an ML model of a dielectric-dependent hybrid + spin-orbit coupling gives the Ba₀.₅Pb₀.₅SnO₃–LaAl₀.₂₅Sc₀.₇₅O₃ heterointerface grown on LaAl₀.₇₅Y₀.₂₅O₃(001) (remark: this method failed a lab check) a hole barrier from the first layer into the second of 0.10 eV.